Crystal & Space group & Method & Plasma frequency [eV] \\
\hline
GaPtZr & P-62m & ML-r2SCAN & 2.8 \\